Note: every value here is a machine-learned estimate of the named method's result; none was calculated or measured. Some random noise has been added.

The ML-estimated HSE06 data give the pair dissociation energy (energy needed to split the neutral pair into isolated neutral defects) for the 1NN complex of a single Ni atom replacing Al with an extra Mn atom between lattice sites in Al2O3 (C2/m) as about 3.4 eV.
Modelling Hf at an interstitial site held at the dopant-decorated vacancy Al3V in Si with ML-estimated HSE06, one finds that the interstitial binding energy (relative to the existing neutral cluster and a distant neutral interstitial, positive if bound) is 1.53 eV.
According to ML-estimated r2SCAN+rVV10, the interfacial work of separation (both surfaces relaxed, impurity retained by the one that binds it more strongly) for Pb(111) bonded to molybdenum disilicide-type MoSi2(001) with 5.9 atoms/nm² of F in between (remark: this method has passed no lab check, and failed one on pairs that react) equals 0.8 J/m².
Note that the ML-estimated HSE06 pair binding energy for Te substituting for Se adjacent to a single vanadium adatom in monolayer MoSe2 (remark: all defects neutral) is about -0.2 eV.
If ML-estimated r2SCAN is used for the Al-on-Si substitution in the interfacial region of ZrW2 (relaxed from COD 1540828)/Si(111) (remark: an idealized interface), the resulting energy of segregation (dopant at the optimal interface site minus dopant in the semiconductor) is about -1.1 eV.
ML-estimated r2SCAN+rVV10 | an interface holding 3/4 ML of H between Pb(111) and rhombohedral trifluoride-type AlF3(01-12) (remark: this method failed a lab check: a work of adhesion's change between two substrates) | film-substrate work of separation (including relaxation, with the impurity remaining on the surface where it is more stable) | 0.4 J/m²
Property: trapping energy (energy released when the neutral cluster binds one more neutral interstitial); system: the defect in Si (Fd-3m) made by adding one Ta atom in an interstitial position to a dopant-vacancy complex of composition N2V; ML-estimated HSE06 value: about 2.6 eV.
For reference, the ML-estimated r2SCAN segregation energy per atom (most stable interface position minus a position inside the semiconductor) for a single Mg atom replacing Ge sitting between the La film and the Ge(111) surface (remark: an idealized interface) is -3.1 eV.
For the pair binding energy (energy of the isolated neutral defects minus that of the neutral pair) for the F_S substitutional defect and the Te-on-S substitution side by side in monolayer MoS2, the ML-estimated HSE06 value is 0.6 eV.
In this work, the segregation energy (energy change on moving the dopant from inside the semiconductor to its most stable interface site) for an extra S atom between lattice sites at the Li (bcc)/Si(001) interface (remark: an idealized interface) at the ML-estimated r2SCAN level is -5.5 eV.
Next is Al substituting for Si at the junction of Er and Si(111) (remark: an idealized interface), where ML-estimated r2SCAN puts the interface segregation energy (lowest-energy interface site minus semiconductor bulk site) at -1.1 eV.
The dopant segregation energy (positive if the dopant prefers the semiconductor interior to every interface site) for substitutional Ga at the boundary between Si(110) and a film of Hf2Au (remark: an idealized interface), according to ML-estimated r2SCAN, is -0.97 eV.
Question: For the Na interstitial at the interface between PtGe (MnP type) and Si(111) (remark: an idealized interface), what is the segregation energy in ML-estimated r2SCAN? Answer: -1.9 eV.
Property: pair binding strength (energy by which the neutral pair lies below its separate neutral constituents); system: Br substituting for O next to Br substituting for O in MgO; ML-estimated HSE06 value: -0.52 eV.
With exchange and correlation described by ML-estimated HSE06, the binding energy of the added interstitial for one Mn atom in an interstitial position trapped by a complex of one vacancy and one Te on adjoining lattice sites in germanium (remark: all defects neutral) is 3.02 eV.
